Estimates, from a fitted model

# ML-estimated fundamental gap [eV]; ML-estimated static dielectric constant ε(0); ML-estimated bulk modulus [gigapascals]
Te0.21Se0.79: 1.43 15.7 17.3
Ba3As2 (barium arsenide) (#14): 0.83 22.7 32.5
Bi4Mn1.5Ru0.5O11 (P-1): 1.29 37.9 74
Ca3MgTe4 (calcium magnesium telluride): 3.16 12.3 40.7
GeHgLi2Se4: 1.72 11.9 39.0
Bi3IIn2Te7: 0.63 65 30.1
Sc0.92Cu0.08NiSb: 0.32 22.1 105
LiMg0.85Zn0.15As (lithium magnesium zinc arsenide): 1.56 12.6 47.8
EuTl2HfSe4 (europium thallium hafnium selenide): 1.31 30.1 36.4
P0.75N1.25H8TeCl4: 2.92 5.7 10.7
Cu1.85Zn0.66Cd0.44SnSe2.46S1.64 (I-4): 1.13 12.4 63
Cs3P (cesium phosphide): 1.05 13.2 13.6
I3LiN4Zn7: 2.79 10.7 67
Ba2YbSb2 (barium ytterbium antimonide): 0.73 19.4 34.5
Sn0.1Ca0.9S (tin calcium sulfide) (#225): 3.48 12.9 63
K2NaScI6 (Fm-3m): 2.77 7.4 13.5